Learned estimates of DFT results for known or invented materials (not calculations):

Sc3In on ZnO(0001) | ML-r2SCAN | interface energy -6.9 J/m²
AgSmCr2O8 (Cc) | ML-HSE06 (remark: 4f levels left out) | estimated band gap 2.6 eV
MgBe4BN2 (No. 194) | ML-r2SCAN | shear modulus 143 GPa
rhodium phosphide (RhP7) (No. 14), (100) surface, from the bulk band edges | ML-HSE06 | ionization energy 5.5 eV